All values below are estimates from a machine-learned model of what the named method would give, not calculations or measurements. Some random noise has been added.

In this work, the neutral-pair binding energy (positive when the pair is more stable than its separate neutral parts) for Nb occupying one Ge site and Li on a host lattice site in adjacent positions in the germanium lattice at the estimated HSE06 level is about 2.43 eV.
For a system consisting of the Mo(110)/Mo-ended SrMoO3(001) (cubic perovskite structure) stack with Zr at a dose of 9.6e14 cm^-2 between the layers (remark: this method has passed no lab check, and failed one on pairs that react), the estimated r2SCAN+rVV10 relaxed work of separation is about 3.5 J/m².
The estimated r2SCAN number for the interfacial segregation energy (energy at the preferred interface site, taking the semiconductor interior as zero) of Sc at an interstitial site at the buried interface of Mo3Ga (relaxed from COD 4003990)-covered Si(110) (remark: an idealized interface) is -1.71 eV.
At the estimated HSE06 level, the association energy (energy released on pairing, with all species neutral) for In substituting for Te in the first coordination shell of substitutional Au on the Te site in monolayer MoTe2 is about 0.8 eV.
The entry for crystalline InGaZnO4, with Ga and Zn ordered in rows in which the In vacancy has captured an interstitial Mn atom records the estimated HSE06 neutral-pair binding energy as 8.31 eV.
The estimated HSE06 prediction for the binding energy (neutral pair relative to its separate neutral parts, positive if bound) of the 1NN complex of F on a host lattice site with Fe substituting for Si in silicon is about 2.20 eV.
This section concerns interstitial Pd attached to a vacancy decorated with one In on adjacent substitutional sites in silicon, whose interstitial binding energy (relative to the existing neutral cluster and a distant neutral interstitial, positive if bound) in estimated HSE06 is 2.81 eV.
The predicted relaxed separation work (lower of the values for leaving the impurity on the film or on the substrate) for Pt(001) on lithium niobate-type LiTaO3(10-10) with 7.1 O atoms per square nanometre where the two meet (remark: not checked against measurements), using estimated r2SCAN, is 0.71 J/m².
